Values estimated by a neural network for real and hypothetical materials

1. Sr3Ag4RuO11 [C2/m]: ML-HSE06 predicted band gap 0.76 eV
2. orthorhombic GaAl$_{2}$BO$_{6}$ [Pna2$_{1}$, No. 33]: ML-HSE06 predicted band gap 6.36 eV
3. trigonal Ca$_{3}$B$_{3}$Ge$_{2}$TaO$_{14}$ [P321, No. 150]: ML-HSE06 predicted band gap 5.97 eV
4. tetragonal YbBe$_{3}$Ge$_{4}$N$_{8}$ [P-4m2, No. 115]: ML-evGW0 predicted band gap 1.45 eV